{"formula": "rhombohedral boron monosulfide", "sg": "R-3m", "case": "neutral V_B center, in the boron-rich limit", "xc": "ML-r2SCAN+rVV10", "defect formation energy [eV]": 2.30}
{"formula": "triclinic Sc₆TiCoIr₅Pt", "sg": "P1", "xc": "ML-DFT-r2SCAN", "G [GPa]": 73}
{"formula": "CaAg2Te2", "sg": "P-3m1", "xc": "ML-r2SCAN+rVV10", "directionally averaged lattice thermal conductivity κl at 300 K for a monoisotopic composition (Peierls–Boltzmann equation, r2SCAN) [W/m·K]": 0.70}
{"formula": "monoclinic BBiMnWO₆", "sg": "P2₁", "xc": "ML-r2SCAN+U", "hole effective mass [m_e]": 5.1}